Compound	Method	Remark	Energy of formation ΔEf [eV/atom]
amorphous Ga57Zn40In3 oxide	ML-r²SCAN+rVV10	a learned potential made the glass	-1.84